Output of a DFT surrogate for known or invented materials (not calculations)

## Ba3Sb2 (I-42d)
ML-r2SCAN+rVV10 results
energy distance from the lowest conduction band to the next: 0.1 eV

## rhombohedral LuSr3GaO6 (R3m, no. 160)
ML-r²SCAN results
energy distance from the lowest conduction band to the next: 1.2 eV

## triclinic C4Te3Cl4 (P-1, no. 2)
ML-r2SCAN+rVV10 results
energy distance from the lowest conduction band to the next: 0.2 eV

## Rb2BeInCl6 (P-1)
ML-r2SCAN+rVV10 results
energy distance from the lowest conduction band to the next: 2.4 eV

## Ba2LiF8 (C2/m)
ML-r2SCAN+U results
energy distance from the lowest conduction band to the next: 1.7 eV

## orthorhombic BaMgZnS3 (Cmcm, no. 63)
ML-r²SCAN results
energy distance from the lowest conduction band to the next: 0.6 eV

## triclinic KAl2In5I8F4 (P1, no. 1)
ML-r2SCAN+rVV10 results
energy distance from the lowest conduction band to the next: 0.5 eV

## orthorhombic Ag3SCl (Cmcm, no. 63)
ML-r²SCAN results
energy distance from the lowest conduction band to the next: 1.5 eV